Calculated results with some random noise added

wurtzite AlN [P63mc], substitutional titanium on the aluminum sublattice paired with a Zr_Al substitution by approximate HSE06 -> fixed-charge binding energy for Ti_Al(0) + Zr_Al(0) → Ti_Al–Zr_Al(0) 1.25 eV
monoclinic HfO2 [P21/c], Ti replacing a Hf atom next to interstitial N by approximate HSE06 (remark: Ti_Hf–N_i can rearrange into a lower defect) -> transition level above valence band (+2/+1) 1.71 eV
α-GaN, extra Li atom between lattice sites with the Zn_Ga substitutional defect as its nearest neighbour by approximate HSE06 -> binding energy (positive if they attract) (between neutral defects) 3.67 eV
α-quartz SiO2, complex of a Ge_Si substitution and an O_i interstitial by approximate HSE06 -> E(-1/-2) − E_VBM 4.68 eV
rutile GeO2, As-on-Ge substitution next to the V_O defect by approximate HSE06 -> binding energy of the pair in charge state -1 1.77 eV
4H-SiC, 1NN complex of Ti at a site normally held by Si with interstitial O by approximate HSE06 -> ε(0/-2) − E_V 2.44 eV
zinc-blende InP, S_P-V_In complex by approximate HSE06 (remark: S_P–v_In can rearrange into a lower defect; v_In can rearrange into a lower defect) -> pair binding energy at total charge -2 1.51 eV
β-Ga2O3, lithium in place of one gallium atom paired with substitutional zirconium on the gallium sublattice by approximate HSE06 -> binding energy of the +2 complex 0.45 eV
SiGe, Ga interstitial carrying total charge +1, ordered zinc-blende by approximate r2SCAN -> migration barrier (in all three dimensions) 1.77 eV
c-In2O3, N_O-Si_In complex by approximate HSE06 (remark: the host may rearrange around N_O–Si_In(+2)) -> charge transition level (+3/+2) below the conduction band minimum 1.16 eV
h-BN, complex of Be at a B site and C in place of one B atom by approximate HSE06 -> binding energy of the pair in charge state -1 0.07 eV
monoclinic ZrO2, C in place of one O atom next to Nb on the Zr site by approximate HSE06 (remark: C_O–Nb_Zr(+7) may not be converged; the host may rearrange around C_O–Nb_Zr(+5); C_O–Nb_Zr(+5) may not be converged) -> +7/+5 level relative to the VBM 2.05 eV
zinc-blende ZnS, Cl substituting S and migrating via a S vacancy carrying total charge +1 by approximate r2SCAN -> migration enthalpy (in all three dimensions) 2.72 eV
rock-salt MgO, single B atom replacing Mg immediately neighbouring B substituting for Mg by approximate HSE06 -> binding energy (positive if they attract) (B_Mg(-1) + B_Mg(0) → B_Mg–B_Mg(-1)) 4.57 eV
zircon (ZrSiO4), H at an interstitial site directly beside the P-on-Si substitution by approximate HSE06 -> energy gain upon P_Si(+1) + H_i(+1) → P_Si–H_i(+2) -0.24 eV
diamond cubic Si [Fd-3m], Se_Si-Te_Si pair by approximate HSE06 -> +2/+1 level relative to the VBM 1.01 eV
α-Al2O3, nearest-neighbour pair of Zn at a site normally held by Al and the Al monovacancy by approximate HSE06 (remark: Zn_Al–v_Al(+1) can rearrange into a lower defect; Zn_Al–v_Al can rearrange into a lower defect; the host may rearrange around v_Al(+1); v_Al can rearrange into a lower defect) -> binding energy for Zn_Al(0) + v_Al(+1) → Zn_Al–v_Al(+1) 0.54 eV
zinc-blende GaAs, nearest-neighbor pair of Sn at a Ga site and an O_As substitution by approximate HSE06 -> ε(+2/0) measured down from the conduction band edge 1.07 eV
cubic diamond (C), S-on-C substitution with H at an interstitial site as its nearest neighbour by approximate HSE06 -> binding energy for all-neutral constituents 2.5 eV
ZnTe [F-43m], Al_Zn-Cl_Te complex by approximate HSE06 (remark: Al_Zn–Cl_Te(-2) can rearrange into a lower defect; the host may rearrange around Al_Zn–Cl_Te(-2); Al_Zn–Cl_Te can rearrange into a lower defect; the host may rearrange around Cl_Te(-1)) -> complex binding energy with E_F at the conduction band's bottom 1.1 eV
A-La2O3, 1NN complex of Sr occupying one La site with substitutional N on the O site by approximate HSE06 (remark: the host may rearrange around N_O–Sr_La(+4); N_O–Sr_La(+4) may not be converged; the host may rearrange around N_O(+5); N_O(+5) may not be converged) -> stabilization energy of the pair in N_O(+5) + Sr_La(-1) → N_O–Sr_La(+4) 1.12 eV
InGaZnO4 [P2/m], Al at a site normally held by Zn next to the Mg-on-Zn substitution, an ordered alloy by approximate HSE06 -> binding energy (Fermi level at the valence band's top) -0.3 eV
Hf0.5Zr0.5O2 in hafnia's polar orthorhombic form, with Hf and Zr in alternate (001) planes, La on Hf's site next to Ti on Hf's site by approximate HSE06 -> binding energy (positive if they attract) (Fermi level at the conduction band's bottom) -0.24 eV